Estimated by a model fitted to DFT

Pnma ZrPtGe(100) on a Pm-3m SrTl(110) substrate was studied in surrogate r2SCAN+rVV10, where its interfacial work of separation equals 2 J/m².

Within surrogate r2SCAN+rVV10, Pnma PdSi(101) on a P-3m1 CaZn2As2(0001) substrate (remark: this method failed a lab check: work of separation) is found to have an interfacial work of separation of 1.37 J/m².

Within surrogate r2SCAN+rVV10, AgMg(110) deposited on S-terminated Ti2SC(0001) (remark: this method has passed no lab check, and failed one on pairs that react) is found to have an interfacial work of separation of 1.83 J/m².

Fd-3m LuIr2(100) on a R-3m Y2C(0001) substrate was studied in surrogate r2SCAN+rVV10, where its interfacial work of separation equals 3.26 J/m².